ML estimates for real and hypothetical materials (not first-principles results)

Hf14Si12Te3C6 (R-3m) | ML-GGA-PBEsol | bulk modulus B: 111 GPa
Ti9W2O24 (C2) | ML-r²SCAN+rVV10 | hole mass: 4.3 m₀
junction between MgZnO (Mg fraction 0.1875) and AlGaN (Al fraction 0.9375) (substrate: GaN(10−10)) | ML-HSE06+SOC (remark: this method failed a lab check) | band offset VBM(Mg0.1875Zn0.8125O) − VBM(Al0.9375Ga0.0625N): 0.48 eV
TlInW2O8 (Cm) | ML-r²SCAN+rVV10 | hole mass: 3.23 m₀
amorphous Si60Ta28Ti12 oxynitride with 24% N | an ML model of a learned potential | density (d): 4.09 g/cc
Ca4In3CrS10 (P21/c) | ML-r²SCAN+U | rigidity modulus: 28.8 GPa
BP(110) covered by ScRh3 | ML-r²SCAN | interfacial energy: 0.57 J m⁻²
amorphous S45Hf38Ga17 oxide | ML-r²SCAN+rVV10 (remark: a learned potential made the glass) | E_form: -2.62 eV/atom
Hf2TiCo4Sb4 (Pm) | ML-HSE | predicted band gap: 0.00 eV
Ba3Mg7Sn4 (C2/m) | ML-r²SCAN | bare plasma frequency ω_pl: 1.92 eV
Sc4Sn3O12 (112) (P-1) | ML-r²SCAN | IP: 6.90 eV
Zr3Os on amorphous ZrO2 | ML-r²SCAN (remark: a learned potential made the glass) | unrelaxed work of separation: 3.86 J m⁻²